A fitted model's guesses for real and hypothetical materials (not calculations).

[ML-r2SCAN] CRhPd2 [P4/mmm]: intensity reflection coefficient at 633 nm = 64.4 %
[ML-r2SCAN] IrAu2Cu8 [Fm-3m]: intensity reflection coefficient at 633 nm = 67.7 %
[ML-r2SCAN] Ti2PdPt9 [P4/mmm]: intensity reflection coefficient at 633 nm = 66.0 %
[ML-r2SCAN] Cr3GaC2 [P63/mmc]: intensity reflection coefficient at 633 nm = 51.1 %
[ML-r2SCAN] Zr5YPt6 [C2/m]: intensity reflection coefficient at 633 nm = 57.2 %
[ML-r2SCAN] LaMg3Ge2 [C2/m]: intensity reflection coefficient at 633 nm = 51.3 %
[ML-r2SCAN] BaGaN [P4/nmm]: intensity reflection coefficient at 633 nm = 32.0 %
[ML-r2SCAN+rVV10] Sn3S2Se [P-3m1]: intensity reflection coefficient at 633 nm = 56.1 %
[ML-r2SCAN] Sc2PdInO6 [Fm-3m]: intensity reflection coefficient at 633 nm = 15.1 %
[ML-r2SCAN] NiAuGe4 [P4/mmm]: intensity reflection coefficient at 633 nm = 66.6 %
[ML-r2SCAN] Mn4Al3 [I4/mmm]: intensity reflection coefficient at 633 nm = 53.7 %
[ML-r2SCAN] MgHfPdCu [F-43m]: intensity reflection coefficient at 633 nm = 51.8 %
[ML-r2SCAN] La8CO4As3 [R-3m]: intensity reflection coefficient at 633 nm = 20.0 %
[ML-r2SCAN] TiCo2Zn [I4/mmm]: intensity reflection coefficient at 633 nm = 54.0 %
[ML-r2SCAN] CrWMg2 [P4/mmm]: intensity reflection coefficient at 633 nm = 54.2 %
[ML-r2SCAN] Zn2Cu3Ni5Pt10 [R-3m]: intensity reflection coefficient at 633 nm = 66.7 %
[ML-r2SCAN] Zr2Mn3InNi3 [R-3m]: intensity reflection coefficient at 633 nm = 53.7 %
[ML-r2SCAN] CaLaIn2Bi2Rh5 [Fmmm]: intensity reflection coefficient at 633 nm = 53.6 %
[ML-r2SCAN] Nb3Ga3N [Fd-3m]: intensity reflection coefficient at 633 nm = 53.2 %
[ML-r2SCAN] Sc4SiO3 [Pm-3m]: intensity reflection coefficient at 633 nm = 42.9 %
[ML-r2SCAN] Sc6GeC2Se3 [C2/m]: intensity reflection coefficient at 633 nm = 37.8 %
[ML-r2SCAN] Zn4IrRu3 [P4/mmm]: intensity reflection coefficient at 633 nm = 54.9 %
[ML-r2SCAN] Ca4YTa6NO16 [P4/mmm]: intensity reflection coefficient at 633 nm = 60.7 %
[ML-r2SCAN] Ba6Ca3In8Sb9Ru5 [R3m]: intensity reflection coefficient at 633 nm = 44.4 %